Surrogate-model predictions

1. cubic ZrCoBi(110)/tetragonal Ba2ZrO4(001) junction: ML-r2SCAN+rVV10 work of separation 1.34 J/m²
2. zirconium carbide (110) with a calcium(001) overlayer: ML-r2SCAN+rVV10 (remark: this method has passed no lab check, and failed one on pairs that react) work of separation 2.73 J/m²
3. hexagonal YCo5(10-10)/rhombohedral gallium fluoride (01-12) junction: ML-r2SCAN+rVV10 (remark: this method failed a lab check: work of separation) work of separation 2.05 J/m²
4. cubic Co2FeAl(110)/cubic cobalt disulfide (100) junction: ML-r2SCAN+rVV10 work of separation 2.43 J/m²
5. cubic HfMo2(111)/cubic PtIn2(110) junction: ML-r2SCAN+rVV10 work of separation 3.22 J/m²
6. tetragonal platinum manganese (101)/hexagonal palladium silicide (11-21) junction: ML-r2SCAN+rVV10 work of separation 3.12 J/m²
7. rhombohedral RbSmSe2(10-11)/orthorhombic dicalcium silicate (100) junction: ML-r2SCAN+rVV10 work of separation 0.81 J/m²
8. cubic LaCd(110)/tantalum nitride (10-11) (P-62m) junction: ML-r2SCAN+rVV10 work of separation 2.79 J/m²
9. R-3m KLuS2(10-14) on Fm-3m RbH(110): ML-r2SCAN+rVV10 work of separation 0.47 J/m²
10. P63/mmc Hf(10-11) on Fm-3m Pd(100): ML-r2SCAN+rVV10 work of separation 5.6 J/m²
11. monoclinic Ni5Ge3(110)/cubic Nb3Te(100) junction: ML-r2SCAN+rVV10 work of separation 3.75 J/m²
12. P4/mbm Mo3B2(110) on P6/mmm ScB2(10-11): ML-r2SCAN+rVV10 work of separation 5.48 J/m²
13. P-4m2 Si3Ge(110) [diamond structure (100)] on Fm-3m Ba2MgWO6(100): ML-r2SCAN+rVV10 work of separation 1.94 J/m²
14. bixbyite-type indium oxide (110) with a CuZn(110) overlayer: ML-r2SCAN+rVV10 (remark: this method failed a lab check: a work of adhesion's change between two substrates) work of separation 1.57 J/m²
15. orthorhombic nickel diantimonide (010)/cubic Sc3InN(100) junction: ML-r2SCAN+rVV10 work of separation 1.95 J/m²
16. P4/mmm PdHg(111) on Fm-3m CoSi2(111): ML-r2SCAN+rVV10 work of separation 2.56 J/m²
17. cubic nickel(111)/hexagonal dihafnium sulfide (0001) junction: ML-r2SCAN+rVV10 work of separation 4.91 J/m²
18. rhombohedral lithium cobalt oxide (10-14)/tetragonal hafnium oxide (001) junction: ML-r2SCAN+rVV10 work of separation 1.07 J/m²
19. hafnium silicate (100) with a platinum(111) overlayer: ML-r2SCAN+rVV10 (remark: this method failed a lab check: a work of adhesion's change between two substrates) work of separation 1.03 J/m²
20. I-42d AgInS2(110) on F-43m AlAs(110): ML-r2SCAN+rVV10 work of separation 1.61 J/m²
21. cubic ScNi2(100)/tetragonal niobium tetratelluride (100) junction: ML-r2SCAN+rVV10 work of separation 2.83 J/m²
22. cubic PrHg(100)/cubic YRh2(100) junction: ML-r2SCAN+rVV10 work of separation 3.61 J/m²
23. hexagonal Pt2Ge(10-11)/cubic lanthanum bismuthide (100) junction: ML-r2SCAN+rVV10 work of separation 2.04 J/m²
24. baddeleyite-type zirconia(001) with a titanium(0001) overlayer: ML-r2SCAN+rVV10 (remark: this method failed a lab check: a work of adhesion's change between two substrates) work of separation 3.09 J/m²
25. cubic holmium monotelluride (100)/cubic radium(110) junction: ML-r2SCAN+rVV10 work of separation 0.84 J/m²
26. P63/mmc Tm(0001) on Pnma GeS(100): ML-r2SCAN+rVV10 (remark: this method failed a lab check: work of separation) work of separation 2.46 J/m²
27. tetragonal titanium trialuminide (001)/cubic ScAuSn(110) junction: ML-r2SCAN+rVV10 (remark: this method failed a lab check: work of separation) work of separation 2.59 J/m²
28. orthorhombic vanadium monoboride (010)/cubic indium monotelluride (100) junction: ML-r2SCAN+rVV10 work of separation 2.34 J/m²
29. cubic ZrIr3(100)/rhombohedral NaTmS2(10-14) junction: ML-r2SCAN+rVV10 (remark: this method failed a lab check: work of separation) work of separation 2.41 J/m²
30. Fm-3m Rb2PtCl6(111) on P63/mmc Zr2N2S(0001): ML-r2SCAN+rVV10 work of separation 0.49 J/m²
31. molybdenum diboride (01−12) with an antimony(0001) overlayer: ML-r2SCAN+rVV10 (remark: this method has passed no lab check, and failed one on pairs that react) work of separation 1.38 J/m²
32. hexagonal lanthanum(0001)/orthorhombic vanadium monoboride (111) junction: ML-r2SCAN+rVV10 work of separation 2.95 J/m²